Al as a dilute alloying solute in body-centered tetragonal In was studied in ML-r²SCAN, where its solution energy referenced to the solute's elemental chemical potential equals 0.55 eV.

Within ML-r²SCAN, a dilute Ge solute in Ni (Fm-3m) is found to have a solution energy referenced to the solute's elemental chemical potential of -0.78 eV.

Within ML-r²SCAN, Ge as a dilute alloying solute in cubic Ir (Fm-3m, no. 225) is found to have a solution energy referenced to the solute's elemental chemical potential of 0.46 eV.

Within ML-r²SCAN, Mn as a dilute alloying solute in hexagonal Sc (P63/mmc, no. 194) is found to have a solution energy referenced to the solute's elemental chemical potential of 0.29 eV.